Estimated by a model fitted to DFT

Calculations on Pnma Cr3C2(100) on Im-3m Fe(100) with estimated r²SCAN+rVV10 yield a work of separation of 5 J/m^2.
Calculations on Fm-3m Co2MnGa(110) grown on Fm-3m Au(110) with estimated r²SCAN+rVV10 yield a work of separation of 3.1 J/m^2.
Calculations on P63/mmc Tc(0001) grown on P6/mmm NdGa2(10-11) with estimated r²SCAN+rVV10 yield a work of separation of 3.4 J/m^2.
Calculations on P21212 Pd7Se4(010) on Pnma IrGe(011) with estimated r²SCAN+rVV10 yield a work of separation of 2.3 J/m^2.
Calculations on I4/mmm VNi3(001) grown on I4/mmm Mn3Ga(001) with estimated r²SCAN+rVV10 yield a work of separation of 4.4 J/m^2.
With estimated r²SCAN+rVV10, we obtain for I4/mmm HfH2(101) grown on I4/mmm TiH2(101) a work of separation of 2.6 J/m^2.
Calculations on P4/mmm PdHg(101) on F-43m CuI(100) with estimated r²SCAN+rVV10 (remark: this method failed a lab check: work of separation) yield a work of separation of 0.7 J/m^2.
With estimated r²SCAN+rVV10, we obtain for C2/m TaAs2(10-1) grown on P4/nmm InBi(001) a work of separation of 0.6 J/m^2.
Calculations on R-3c LaCuO3(11-20) grown on Fm-3m Al(100) with estimated r²SCAN+rVV10 yield a work of separation of 4.1 J/m^2.
Calculations on F-43m SiC(110) grown on P21/c Ba2TiO4(10-1) with estimated r²SCAN+rVV10 yield a work of separation of 2 J/m^2.
Calculations on P21/c HfO2(10-1) on I4/mmm Ba2HfS4(001) with estimated r²SCAN+rVV10 yield a work of separation of 1.1 J/m^2.
Calculations on R-3m PtTe(0001) grown on P-1 HfZrO4(101) [baddeleyite (-101)] with estimated r²SCAN+rVV10 (remark: this method failed a lab check: work of separation) yield a work of separation of 0.6 J/m^2.
With estimated r²SCAN+rVV10, we obtain for Fm-3m NaCl(100) grown on Fm-3m KCl(100) a work of separation of 0.2 J/m^2.
Calculations on CuZn(110)/LaPO4(010) with estimated r²SCAN+rVV10 (remark: this method failed a lab check: a work of adhesion's change between two substrates) yield a work of separation of 0.5 J/m^2.
With estimated r²SCAN+rVV10, we obtain for P212121 Ag2GeO3(010) grown on I4/mcm KInTe2(110) a work of separation of 1 J/m^2.
Calculations on P4mm BaTiO3(110) on Pnnm InS(101) with estimated r²SCAN+rVV10 yield a work of separation of 0.7 J/m^2.
Calculations on Cmcm NiB(010) grown on I-4 Ti3Ge(110) with estimated r²SCAN+rVV10 yield a work of separation of 3.4 J/m^2.
Calculations on C2/m Pt3Si(10-1) grown on P63/mcm Zr5Si3(10-10) with estimated r²SCAN+rVV10 yield a work of separation of 4.9 J/m^2.
Calculations on Cmce Ga(100) on Fm-3m Li2Te(111) with estimated r²SCAN+rVV10 (remark: this method failed a lab check: work of separation) yield a work of separation of 0.5 J/m^2.
With estimated r²SCAN+rVV10, we obtain for I41/amd WB(001) on Fm-3m ThN(111) a work of separation of 4 J/m^2.
Calculations on CuZn(110)/RuB2(110) with estimated r²SCAN+rVV10 (remark: this method has passed no lab check, and failed one on pairs that react) yield a work of separation of 3 J/m^2.
Calculations on R3m GeTe(11-20) grown on F-43m CuI(110) with estimated r²SCAN+rVV10 yield a work of separation of 0.6 J/m^2.
Calculations on Im-3m Na(111) grown on Pnma CoB(001) with estimated r²SCAN+rVV10 yield a work of separation of 1.8 J/m^2.
Calculations on Be(0001)/BaSO4(100) with estimated r²SCAN+rVV10 (remark: this method failed a lab check: a work of adhesion's change between two substrates) yield a work of separation of 0.5 J/m^2.